* YZn2Ga2 (I4/mmm): ML-r²SCAN elastic modulus c66 53.4 GPa
* SiPOF₅ (P2₁/m, no. 11): ML-r²SCAN estimated slope of Eg versus the natural logarithm of volume -0.35 eV
* BN(0001) [P6₃/mmc] covered by AlO₂H(100) [Pnma]: ML-r2SCAN+rVV10 with HSE06 band edges conduction band offset of AlO₂H with respect to BN 0.82 eV
* Be3AsO4Br (P63mc): ML-r²SCAN highest figure of merit for piezoelectric energy harvesting 0.75 GPa
* interface of Ge₀.₉₆₈₇₅Si₀.₀₃₁₂₅ with Si₀.₁₂₅Ge₀.₈₄₃₇₅Sn₀.₀₃₁₂₅, strained to GaAs (110): ML-HSE06 with spin–orbit coupling estimated bandgap of Si₀.₁₂₅Ge₀.₈₄₃₇₅Sn₀.₀₃₁₂₅ 0.71 eV
* TiRu5Ga4 (P4/mmm): ML-r²SCAN longitudinal acoustic velocity 6.02 km/s
* Th₁₂Fe₆Sb₆Os₃C₄ (P2/c, no. 13): ML-r2SCAN+rVV10 CIE L* 74.4
* BiCu3O2(ZrO3)2Cl (Pmmn), at 300 K: ML-r2SCAN+rVV10 four-phonon share of heat-carrying phonon scattering in per cent 14.5
* NiPd₄AlAs (P4/mmm, no. 123): ML-r²SCAN interband imaginary permittivity ε″ at 0.75 eV 42.9
* Ta4AuC2Sb (P-6m2): ML-r²SCAN B/G ratio 2.28
* PdSe (R-3m): ML-r2SCAN+rVV10 elastic modulus c44 17.9 GPa
* RbRhS₂ (R-3m, no. 166), at 300 K: ML-r2SCAN+rVV10 lattice contribution to the thermal conductivity with 100 nm grains 7.3 W/m-K
* YMg₇Ge₁₄Cl₃O₄₇ (P-1, no. 2): ML-r²SCAN vibrational Helmholtz free energy at 100 K 80.8 meV atom⁻¹
* NiIrPAl (P-3m1, no. 164): ML-r²SCAN interband imaginary permittivity ε″ at 1.25 eV 18.5
* Y4FeIn3 (R3): ML-r²SCAN Debye characteristic temperature 228 K
* Mn₁₆H₂₈F₆O₁₈P₄Ca₂ (P-1, no. 2): ML-r2SCAN+rVV10 Poisson's ratio (μ) 0.331
* In₂CrMg (P4/mmm, no. 123): ML-r²SCAN dip position in the reflection spectrum 518 nm
* Tl₂Pd₃(As₂O₇)₂ (Imma, no. 74): ML-r2SCAN shifted to the HSE06 gap refractive index nc at 589 nm 2.06
* AgCu₃ (Cmmm, no. 65): ML-r²SCAN −Re(ε)/Im(ε) at a wavelength of 633 nm 2.20
* Si(100) [Fd-3m] covered by FeSi(110) [P2₁3], coincidence cell 4: ML-r2SCAN+rVV10 with HSE06 band edges conduction band offset of FeSi with respect to Si 0.19 eV
* Ca₄CrN₄ (Pnma, no. 62): ML-r²SCAN Debye characteristic temperature 508 K
* ordered Ga₀.₇₅In₀.₂₅N (Cmmm, no. 65): ML-r²SCAN ρ 7.49 g/cc
* La₆Al₂AgSn₆Hg₂Pd₄ (P-62m, no. 189): ML-r²SCAN interband imaginary permittivity ε″ at 0.5 eV 43.1
* Y₂V₂Ge₂C (I4/mmm, no. 139): ML-r²SCAN elastic modulus c11 249 GPa
* Cr14O16(SO2)(SO4)4 (C2): ML-r2SCAN shifted to the HSE06 gap with spin–orbit coupling estimated optical absorption onset relative to Eg 0.068 eV
* La₃Ge (Pm-3n, no. 223): ML-r²SCAN intensity reflection coefficient at 633 nm 64.9 %
* Tl2SBr4Cl2 (I4/mmm): ML-r2SCAN+rVV10 electron mass parallel to the c-axis 0.64 m₀
* ordered SrPd₂Ga₁.₅Al₀.₅ (P-4m2, no. 115): ML-r²SCAN elastic modulus c33 108 GPa
* Ca₄S(AsS₄)₂ (P2₁/c, no. 14): ML-r2SCAN+U shifted to the HSE06 gap optical constant n at 589 nm 2.40
* Hf3C (Cmcm): ML-r²SCAN average sound velocity 2.82 km/s
* Y₃ScC₂ (P-3m1, no. 164): ML-r²SCAN intensity reflection coefficient at 450 nm 31.3 %
* ordered Ti₀.₅Zr₀.₅Au₃ (P4/mmm, no. 123): ML-r²SCAN −Re(ε)/Im(ε) at a wavelength of 633 nm 0.13